Surrogate-model predictions for real and hypothetical materials

## Se1 Te1 [P1], N_Se defect, defect formation energy minimized over growth conditions
ML-r2SCAN+rVV10 with HSE06 band edges results
remark: further charges may be stable
defect formation enthalpy with the Fermi energy at midgap: 3.40 eV

## Li4 P2 S6 [P-3m1], F_S defect, defect formation energy minimized over growth conditions
ML-r2SCAN with HSE06 band edges results
remark: further charges may be stable
defect formation enthalpy with the Fermi energy at midgap: 1.38 eV

## O4 Si1 Sr2 [P21/c], Li_Sr defect, defect formation energy minimized over growth conditions
ML-r2SCAN with HSE06 band edges results
remark: further charges may be stable
defect formation enthalpy with the Fermi energy at midgap: -0.27 eV

## Hg1 O2 Zn1 [Pmn21], O_Zn defect, defect formation energy minimized over growth conditions
ML-r2SCAN with HSE06 band edges results
remark: further charges may be stable
defect formation enthalpy with the Fermi energy at midgap: 3.18 eV

## Al1 Na2 O3 Rb1 [Pmmn], O_i defect, defect formation energy minimized over growth conditions
ML-r2SCAN with HSE06 band edges results
remark: further charges may be stable
defect formation enthalpy with the Fermi energy at midgap: 1.82 eV

## Cd1 Se2 Zn1 [Cm], Y_Se defect, defect formation energy minimized over growth conditions
ML-r2SCAN+rVV10 with HSE06 band edges results
remark: further charges may be stable
defect formation enthalpy with the Fermi energy at midgap: 2.85 eV

## O26 Si4 Sr3 Ta6 [P-62m], La_Sr defect, defect formation energy minimized over growth conditions
ML-r2SCAN with HSE06 band edges results
remark: further charges may be stable
defect formation enthalpy with the Fermi energy at midgap: -1.57 eV

## InPO4 [Cmcm], Mg on O's site, in the growth that favours it most
ML-r2SCAN with HSE06 band edges results
remark: further charges may be stable
defect formation enthalpy with the Fermi energy at midgap: 2.26 eV

## Ag2 In2 S5 Zn1 [Cm], H_i defect
an ML model of the study of a defect (r2SCAN, against HSE06's band edges) results
remark: further charges may be stable
ΔHf of the defect at EF = E_VBM + Eg/2 in its most favorable growth limit: 0.98 eV

## Bi1 Co1 O3 [Pnma], Br_O defect, defect formation energy minimized over growth conditions
ML-r2SCAN with HSE06 band edges results
remark: further charges may be stable
defect formation enthalpy with the Fermi energy at midgap: 2.85 eV

## Hf3GeO8 [I-42m], interstitial Hf, in the growth that favours it most
ML-r2SCAN with HSE06 band edges results
remark: further charges may be stable
defect formation enthalpy with the Fermi energy at midgap: 5.82 eV

## Hg1 Se1 [P3221], Sn_Se defect
an ML model of the study of a defect (r2SCAN+rVV10, against HSE06's band edges) results
remark: further charges may be stable
ΔHf of the defect at EF = E_VBM + Eg/2 in its most favorable growth limit: 1.64 eV